Compound & Functional & Mass density (ρ) [g/cc] \\
\hline
amorphous Y64Si28Ti8 oxynitride with 36% N & an ML model of a learned potential & 4.55 \\
glassy Se$_{0.41}$As$_{0.32}$Te$_{0.15}$Sb$_{0.12}$ & an ML model of a learned potential & 4.78 \\